monoclinic Na₃ErBr₆ (P2₁/c) was studied in ML-r2SCAN+rVV10, where its ΔHf equals -1.94 eV per atom.
Within ML-DFT-r2SCAN, orthorhombic CaPd₅Ga₇ (Imm2) is found to have a ΔHf of -0.61 eV per atom.
orthorhombic BiFe₃O₆ (Pna2₁) was studied in ML-r2SCAN+U+rVV10, where its ΔHf equals -1.58 eV per atom.
Within ML-DFT-r2SCAN, Sc3CoCd3 (Fd-3m) is found to have a ΔHf of -0.23 eV per atom.